rhombohedral Al3Bi4KSi (10-11) in R3m was studied in ML-r2SCAN+rVV10, where its E_surf equals 0.54 J m-2.

Within ML-DFT-PBEsol, trigonal CHf4N3 in P3m1 is found to have a formation enthalpy of -1.67 eV atom⁻¹.

Within ML-r2SCAN+rVV10, P6322 Ni3N(0001) on F-43m BN(110) (remark: this method failed a lab check) is found to have a work of separation (WoS) of 2.37 J m-2.

rhombohedral BaCuGaNi (11-20) in R3m was studied in ML-DFT-r2SCAN, where its E_surf equals 0.94 J m-2.

Within an ML model of a learned potential, amorphous Si93Sr7 oxynitride with 12% N is found to have a density ρ of 2.50 g/cm^3.

Within an ML model of a dielectric-dependent hybrid+SOC, a SrZrxTi1−xO3 (x = 0.25)/KxAg1−xTaO3 (x = 0.5) heterostructure on a (001) AgSbO3 substrate (remark: this method failed a lab check) is found to have a hole barrier from SrZr0.25Ti0.75O3 into K0.5Ag0.5TaO3 of -0.23 eV.

Within ML-r2SCAN+rVV10, a-Hf–Ta–Nb–O (14.1 at.% Hf, 8.3 at.% Ta, 8.3 at.% Nb and 69.4 at.% O) (remark: a learned potential made the glass) is found to have a Young's modulus E of 107 GPa.

Al2Ge2O7 in P21/c was studied in ML-DFT-r2SCAN, where its modulus of elasticity in shear equals 73 GPa.

Within an ML model of the study of adsorption in HSE06+D4 (starting from r2SCAN's structures), orthorhombic NiO4V2 (110) in Fmm2 is found to have an adsorption energy of hydrogen from HSE06 with the D4 dispersion correction of -0.48 eV.

A Li self-interstitial in monoclinic Li4S4Zr in C2/m was studied in ML-DFT-HSE06 (remark: further charges may be stable), where its donor level (+1/0) above Ev equals 2.16 eV.

Within ML-r2SCAN with HSE06 band edges, the diamond(111)/Nb2Se interface (remark: this method failed a lab check) is found to have an electron injection barrier of 3.94 eV.

tetragonal Al3Li3Pt4S6Se6 in I-42d was studied in ML-DFT-r2SCAN, where its high-frequency dielectric constant equals 8.6.

Within ML-DFT-r2SCAN, a-Ge–Al–Ta–O (22.8 at.% Ge, 7.5 at.% Al, 3.7 at.% Ta and 66 at.% O) (remark: a learned potential made the glass) is found to have a formation energy of -2.41 eV atom⁻¹.

tetragonal GeSiV in P4/nmm was studied in ML-DFT-PBEsol, where its formation enthalpy equals -0.36 eV atom⁻¹.

Within ML-r2SCAN+rVV10, rhombohedral AsBiSe2Te in R3m is found to have an effective mass (holes) of 0.303 m_0.

monoclinic Co2Sc2V in C2/c was studied in ML-DFT-r2SCAN, where its bulk modulus B equals 114 GPa.

hexagonal AlHf8Y3 in P-6m2 was studied in ML-DFT-r2SCAN, where its bulk modulus B equals 85 GPa.

Within ML-DFT-r2SCAN, a neutral Si vacancy in Ca3SiO5 in P4/ncc (Si-rich) is found to have a ΔEf of 13.35 eV.

a V(110) coating on CaMoO4(001) (scheelite structure) was studied in ML-r2SCAN+rVV10 (remark: this method failed a lab check), where its interfacial cleavage energy equals 2.80 J m-2.

A neutral missing vanadium atom in monoclinic Al2Li3O6V in C2/m (under vanadium-rich conditions) was studied in ML-DFT-r2SCAN, where its ΔEf equals 4.60 eV.

A missing O atom in monoclinic B4Bi2O10Sr in P21/c was studied in ML-DFT-HSE06 (remark: further charges may be stable), where its donor level (+1/0) above Ev equals 2.79 eV.

Li on Be's site in BeO in P42/mnm was studied in ML-r2SCAN with HSE06 band edges (remark: further charges may be stable), where its acceptor level (0/−1) above Ev equals 1.85 eV.

an AgNbO3/K0.5Ag0.5Nb0.75Sb0.25O3 heterostructure on a (001) Sr0.5Pb0.5Zr0.25Ti0.75O3 substrate was studied in an ML model of a dielectric-dependent hybrid+SOC (remark: this method failed a lab check), where its electron barrier from AgNbO3 into K0.5Ag0.5Nb0.75Sb0.25O3 equals 0.09 eV.

Within ML-DFT-r2SCAN, orthorhombic Ge7HfO16 in Fmmm is found to have a high-frequency dielectric constant of 4.14.

orthorhombic B11P4Sb33Si8 (110) in Cmc21 was studied in ML-DFT-r2SCAN, where its E_surf equals 0.62 J m-2.

tetragonal Nb4O9Sr2Zr (001) in P4/mmm was studied in ML-DFT-r2SCAN, where its E_surf equals 1.19 J m-2.

Within ML-r2SCAN+rVV10 with HSE06 band edges, the rhombohedral YI3(0001)/trigonal CaMg2As2(0001) heterojunction, coincidence cell 2 is found to have a hole barrier from YI3 into CaMg2As2 of -2.97 eV.

Within ML-r2SCAN, quasi-harmonic to first order, hexagonal As4LaRh6 in P-6m2 is found to have a mean linear thermal expansion coefficient at 300 K from r2SCAN of 10.1 10⁻⁶/K.

orthorhombic Ir3N4 in Pbam was studied in ML-DFT-r2SCAN, where its predicted energy band gap equals 0.00 eV.

a-GeSbSe (atomic ratio Ge:Sb:Se = 23:27:50) was studied in ML-r2SCAN+rVV10 (remark: a learned potential made the glass), where its density ρ equals 5.05 g/cm^3.

Within ML-r2SCAN+rVV10, monolayer ZrSe2 on Sb(01-12) is found to have an unrelaxed work of separation W_sep of 0.36 J m-2.

Within ML-r2SCAN+rVV10 with HSE06 band edges, the tetragonal MgF2(101)/cubic Ba2MgWO6(110) heterojunction is found to have a hole barrier from MgF2 into Ba2MgWO6 of -2.79 eV.